Formula & Symmetry & System & Theory & Remark & Result \\
\hline
NAu6Zn5 & Cmmm & - & ML-r²SCAN & - & worst-axis resistivity scaling figure of merit ρ$_0$ × λ 17.7 ×10⁻¹⁶ Ω m² \\
Ca5Lu17O23(PO4)5 & Cm & - & ML-r2SCAN shifted to the HSE06 gap & - & optical birefringence at 589 nm 0.0243 \\
triclinic Mg$_6$Sc$_4$In$_2$Ga$_3$Pd & P1, no. 1 & - & ML-r²SCAN & - & absorptive part of the interband relative permittivity at 0.5 eV 60 \\
tetragonal Ca$_2$BrCuS$_2$F$_2$ & P-4m2, no. 115 & - & ML-r2SCAN + SOC & - & SOC-induced valence-band spin splitting 0.04 meV \\
hexagonal Y$_3$Mg$_3$PdTa$_2$ & P-62m, no. 189 & - & ML-r²SCAN & - & mean interband ε″ (800–2500 nm) 42.2 \\
monoclinic Bi$_2$Te$_2$Se & Cc, no. 9 & at 300 K & ML-r2SCAN+rVV10 & - & percent of heat-carrying phonon scattering due to four-phonon processes 7.3 \\
C8H20Br4N2Cl & P21/c & - & ML-r2SCAN+rVV10 shifted to the HSE06 gap & - & static refractive index n(0) 1.75 \\
trigonal Ga$_2$Ge$_5$Sb$_2$Te$_{11}$ & P-3m1, no. 164 & - & ML-r2SCAN+rVV10 & - & m*$_{DOS}$,h 0.84 m0 \\
tetragonal Sc$_5$Ag$_3$ & P4/mmm, no. 123 & - & ML-r²SCAN & probably metallic, and in good metals electrons carry most of the heat & minimum lattice thermal conductivity 0.724 W/m·K \\
Zr4SnC2Te & P-6m2 & - & ML-r²SCAN & - & 550 nm reflectance 45.6 % \\
tetragonal TiRuAg$_{14}$ & P4/mmm, no. 123 & - & ML-r²SCAN & - & bandgap calculated with spin–orbit coupling (SOC) 0.00 eV \\
tetragonal Co$_4$IrAl$_5$ & P4/mmm, no. 123 & - & ML-r²SCAN & - & site magnetic moment (max.) 0.62 μB \\
orthorhombic La$_2$MgGa$_4$ & Immm, no. 71 & - & ML-r²SCAN & - & absorptive part of the interband relative permittivity at 3 eV 13.6 \\
tetragonal Mn$_{14}$MoAl & P4/mmm, no. 123 & - & ML-r²SCAN & - & A^U 1.56 \\
glassy Zr$_{0.47}$Al$_{0.34}$Hf$_{0.11}$Y$_{0.08}$O$_{0.804}$N$_{0.658}$ & - & - & ML-r2SCAN+rVV10 & a learned potential made the glass & average cation coordination number 5.35 \\
monoclinic NbSn$_4$Ga & C2/c, no. 15 & - & ML-r²SCAN & - & unscreened Drude plasma frequency ħω_p 3.95 eV \\